Estimated by a model fitted to DFT

## SnO2 [P42/mnm], N_i migration, rutile, q = -1
ML-predicted DFT (r2SCAN) results
migration barrier: 1.57 eV

## BAs [F-43m], Pd migration by the interstitial mechanism, zinc-blende, charge 0
ML-hybrid DFT (HSE06) results
migration barrier: 1.04 eV

## La2O3 [P-3m1], Cl_i migration, hexagonal, q = +3
estimated DFT (r2SCAN) results
migration barrier: 1.56 eV

## CdTe [F-43m], vanadium migration by the interstitial mechanism, zinc-blende, charge +1
ML-predicted DFT (r2SCAN) results
migration barrier: 0.74 eV

## SiC [P63mc], vacancy-mediated N diffusion on the C sublattice, 4H, q = +1
surrogate hybrid DFT (HSE06) results
migration barrier: 4.28 eV

## ZrO2 [P42/nmc], Ni_i migration, tetragonal, q = +3
ML-DFT (r2SCAN) results
migration barrier: 2.48 eV

## SiGe [F-43m], Y_i migration, ordered zinc-blende, q = +3
ML-DFT (r2SCAN) results
migration barrier: 1.72 eV

## AlN [P63mc], O_i migration, wurtzite, q = +2
ML-estimated DFT (r2SCAN) results
migration barrier: 2.13 eV

## Y2O3 [Ia-3], Te_i migration, bixbyite, q = -2
ML-DFT (r2SCAN) results
migration barrier: 1.45 eV

## Ir [Fm-3m], He_i migration, fcc
ML-predicted DFT (r2SCAN) results
migration barrier: 0.44 eV

## Rh [Fm-3m], He_i migration, fcc
estimated DFT (r2SCAN) results
migration barrier: 0.32 eV

## Cu2O [Pn-3m], Fe migration by the interstitial mechanism, cuprite, charge 0
ML-estimated DFT (r2SCAN) results
migration barrier: 0.58 eV

## Ga2O3 [C2/m], Cr_i migration, β-phase, q = +1
ML-DFT (r2SCAN) results
migration barrier: 0.34 eV

## LaAlO3 [R-3c], S_i migration, rhombohedral, q = +2
ML-estimated DFT (r2SCAN) results
migration barrier: 1.66 eV

## CaF2 [Fm-3m], K migration by the interstitial mechanism, fluorite-type, charge +1
surrogate DFT (r2SCAN) results
migration barrier: 2.03 eV

## BeO [P63mc], S migration by the interstitial mechanism, wurtzite, charge 0
ML-DFT (r2SCAN) results
migration barrier: 1.51 eV